| compound | symmetry | case | functional | remark | result |
|---|---|---|---|---|---|
| C6H11N3O6 | P-1 | - | ML-r2SCAN | - | predicted bandgap 3.44 eV |
| triclinic BaCa2Si3O9 | No. 2 | lithium replacing calcium, in the growth that favours it most | ML-r2SCAN with HSE06 band edges | further charges may be stable | formation energy with the Fermi level at midgap 0.07 eV |
| monoclinic cesium tetrafluoroaurate (CsAuF4) | No. 15 | cesium-on-gold antisite | ML-r2SCAN with HSE06 band edges | further charges may be stable | (0/1−) acceptor level above the valence band 2.09 eV |
| La6Zn23P | Fm-3m | La and Zn on each other's sites, charge: 0 | ML-r2SCAN | - | formation energy of a close antisite pair 3.00 eV |
| monoclinic Sr2Ca4La2Ta3FeO18 | No. 8 | - | ML-HSE06 | - | predicted bandgap 3.92 eV |
| orthorhombic Be6In4Se3S9 | No. 29 | vacant sulfur site | ML-r2SCAN with HSE06 band edges | further charges may be stable | (1+/0) donor level above the valence band 1.03 eV |
| hexagonal Na5AgP2 | No. 194 | neutral vacant silver site, Ag-rich | ML-r2SCAN+rVV10 | - | formation energy 1.40 eV |
| tetragonal Cd5OSe4 | No. 119 | - | ML-HSE06 | - | optical permittivity ε_opt 6.08 |
| orthorhombic NiSi(001) on zircon-type HfSiO4(110) | - | - | ML-r2SCAN+rVV10 with HSE06 band edges | this method failed a lab check | φ_Bn 2.05 eV |
| P-6m2 WN(10-10) on R-3m Ca2PI(10-11) | - | - | ML-r2SCAN+rVV10 | this method failed a lab check | W_sep 0.53 J m-2 |
| SrNb2TcO6 | P6322 | - | ML-r2SCAN | without LO-TO splitting | highest Γ-point phonon frequency 714 cm⁻¹ |
| orthorhombic Sr2ZnSi | No. 38 | (011) facet | ML-r2SCAN | - | H2O adsorption energy using the regularized-restored SCAN (r²SCAN) functional -0.90 eV |
| monoclinic In5As4P | No. 4 | vacant phosphorus site | ML-DD-RSH-CAM | further charges may be stable | (1+/0) donor level above the valence band 0.67 eV |
| monoclinic MgScHfN3 | No. 12 | - | ML-r2SCAN, quasi-harmonic to first order | - | α_V/3 at 300 K (r2SCAN) 8.6 ppm/°C |
| triclinic BaAgW2O8 | No. 2 | - | ML-r2SCAN | - | G 30.8 GPa |
| cubic Ti5Rh4Pt | No. 212 | (100) facet | ML-r2SCAN | - | surface energy 2.08 J m-2 |
| FeCu2Zn | P4mm | - | ML-r2SCAN | - | ω_p 6.76 eV |
| TaRh3Ru4Sb4 | P-43m | - | ML-r2SCAN | - | predicted bandgap 0.00 eV |
| a-Al0.8Zr0.2O1.6/single-layer WS2 interface | - | - | ML-r2SCAN with hybrid band edges | a learned potential made the glass; this method failed a lab check | conduction-band offset ΔE_c (Al0.8Zr0.2O1.6 minus WS2) 1.89 eV |
| cubic Sc12Fe6Ga | No. 204 | scandium–iron anti-site defect pair, charge: 0 | ML-r2SCAN | - | formation energy of a close antisite pair 1.46 eV |
| triclinic C12H8CuN4O2 | No. 2 | vacant copper site, in the growth that favours it most | ML-r2SCAN with HSE06 band edges | further charges may be stable | formation energy with the Fermi level at midgap 2.03 eV |
| Si1−xGex (x = 0.71875)/Si1−xGex (x = 0.65625) heterojunction on a (001) Si0.375Ge0.625 substrate | - | - | ML-HSE06 + SOC | this method failed a lab check | valence-band offset (Si0.28125Ge0.71875 minus Si0.34375Ge0.65625) 0.06 eV |
| monoclinic NaBeTlBr4 | No. 11 | - | ML-HSE06 | - | predicted bandgap 4.85 eV |
| trigonal BaTaAsO6 | No. 149 | - | ML-r2SCAN | without LO-TO splitting | highest Γ-point phonon frequency 739 cm⁻¹ |
| monoclinic NiPtSb4 | No. 10 | (110) facet | ML-r2SCAN+rVV10 | - | work function 4.71 eV |
| RbCdRhCl6 | P312 | - | ML-r2SCAN+rVV10 | - | conduction-band effective mass 8.5 m_e |
| orthorhombic In6As2Se5S | No. 25 | - | ML-r2SCAN+rVV10 | - | compression modulus 32.1 GPa |
| Ca3(AlO3)2 | C2/m | - | ML-HSE06 | - | predicted bandgap 5.00 eV |
| hexagonal KGaAl2SnP4 | No. 186 | - | ML-r2SCAN and r2SCAN+rVV10 | - | ε(0) 10.8 |
| hexagonal KZnSb | No. 194 | zinc-on-antimony antisite | ML-HSE06 | further charges may be stable | (1+/0) donor level above the valence band 0.18 eV |
| film of TiAl(101) on Ti-terminated CaTiO3(010) | - | - | ML-r2SCAN+rVV10 with HSE06 band edges | - | φ_Bn 0.20 eV |
| trigonal antimony telluride (Sb2Te3) | No. 165 | - | ML-r2SCAN+rVV10 | - | conduction-band effective mass 0.150 m_e |